Estimates, from a fitted model

For each compound: ML-estimated tensile modulus [GPa]; ML-estimated average atomic volume [Å³]; ML-estimated highest phonon frequency [cm⁻¹]; ML-estimated bulk modulus [GPa]
Ti0.3V0.7C, 478, 9.50, 717, 270
CrAlB, 327, 10.29, 714, 190
Mn6Si7Pt16, 177, 14.64, 346, 200
B6Pd5, 190, 10.27, 780, 210
ordered Mo0.5W0.5O2 (P4_2/mnm, #136), 271, 11.11, 736, 240
Co0.3Ni0.7N0.97, 189, 9.57, 686, 180
In2Ce, 80, 27.6, 155, 60
Ti3Si0.13Ge0.87C2, 319, 12.22, 675, 180
Zr0.4Ce0.6N, 245, 14.66, 547, 160
LaTm2NbO7, 190, 13.51, 853, 130
NbMnHo, 92, 19.78, 266, 100
Os4W8Y, 337, 16.08, 285, 320
Pb3NiSr5, 44.8, 33.6, 171, 34
LaCr3O6, 224, 11.04, 718, 170
TmSiB2, 264, 12.56, 840, 150
NbCrWC3, 471, 10.06, 717, 330
TiSe1.4S0.6, 59, 21.0, 356, 42
RbTlSe1.5O0.5, 25.9, 29.8, 469, 20
Er2CrC3, 229, 12.98, 848, 160
Ni5Fe, 220, 11.08, 298, 180
Cr0.67Co1.33B, 368, 8.96, 640, 270
Si0.9Ge0.1C1.017B0.015, 416, 10.56, 917, 210
Ni0.92Cu0.08, 216, 10.95, 297, 180
Cu3FeYO6, 134, 11.67, 675, 130